Estimates for ideal, clean interfaces

compound & functional & remark & work of separation W$_{sep}$ [J/m2] \\
\hline
ScB$_{2}$(0001)/SrPd$_{2}$(100) stack & estimated r²SCAN+rVV10 & - & 3.49 \\
BeO(11$\bar{2}$0) (wurtzite type) with a Ca(001) overlayer & estimated r²SCAN+rVV10 & this method failed a lab check: a work of adhesion's change between two substrates & 0.52 \\
Im-3m Fe(110) on Imma BaAg2(112) & estimated r²SCAN+rVV10 & - & 2.1 \\
ZrSi(210) (FeB type) with a Zr(0001) overlayer & estimated r²SCAN+rVV10 & this method has passed no lab check, and failed one on pairs that react & 3.59 \\
P63/m Nb3Te4(10-10) on Ama2 Sr2GeSe4(100) & estimated r²SCAN+rVV10 & this method failed a lab check: work of separation & 0.78 \\
Pm-3m NbRh3(100) on Fm-3m NiSi2(111) & estimated r²SCAN+rVV10 & - & 4.31 \\
KCl(110)/BaZnOS(110) stack & estimated r²SCAN+rVV10 & - & 0.66 \\
Ba$_{2}$CaWO$_{6}$(110)/SiSe$_{2}$(010) stack & estimated r²SCAN+rVV10 & - & 0.36 \\
I-4 Zr3Te(100) on Pm-3m ScAl3(100) & estimated r²SCAN+rVV10 & - & 2.74 \\
Ni$_{2}$In$_{3}$(01$\bar{1}$1)/TiW(110) [bcc (110)] stack & estimated r²SCAN+rVV10 & - & 3.2 \\
Pnnm FeAs2(101) on Fm-3m LaP(100) & estimated r²SCAN+rVV10 & - & 1.69 \\
NiMnSb(110)/CuAlTe$_{2}$(110) stack & estimated r²SCAN+rVV10 & this method failed a lab check: work of separation & 1.48 \\
CuS$_{2}$(100)/PtSb(10$\bar{1}$0) stack & estimated r²SCAN+rVV10 & - & 0.5 \\
ZrRu(111)/cubic ZnS(100) stack & estimated r²SCAN+rVV10 & this method failed a lab check: work of separation & 2.72 \\
Ru(10$\bar{1}$1)/Nb$_{3}$Pt(100) stack & estimated r²SCAN+rVV10 & - & 5.56 \\
HfSe$_{2}$(0001)/RbN$_{3}$(001) stack & estimated r²SCAN+rVV10 & - & 0.21 \\
Mo(100)/CaWO$_{4}$(001) stack & estimated r²SCAN+rVV10 & this method failed a lab check: work of separation & 1.76 \\
P4132 Ta3Al2C(110) on Cmcm ScGe(010) & estimated r²SCAN+rVV10 & - & 2.72 \\
Pnma PtGe(101) on P6/mmm NbB2(0001) & estimated r²SCAN+rVV10 & - & 4.36 \\
TaN(10$\bar{1}$0) (P$\bar{6}$2m)/HfTe$_{2}$(0001) stack & estimated r²SCAN+rVV10 & - & 1.36 \\
PtCoO$_{2}$(11$\bar{2}$0)/Zr$_{3}$GeO$_{8}$(101) stack & estimated r²SCAN+rVV10 & this method failed a lab check: work of separation & 2.28 \\
VTc(110)/cubic C(111) stack & estimated r²SCAN+rVV10 & this method failed a lab check: work of separation & 5.7 \\
Pm-3m Ti3AlN(100) on I-43m Li3NbO4(100) & estimated r²SCAN+rVV10 & this method failed a lab check: work of separation & 2.48 \\
Fm-3m Co2MnSn(100) on F-43m CdSe(100) & estimated r²SCAN+rVV10 & this method failed a lab check: work of separation & 2.22 \\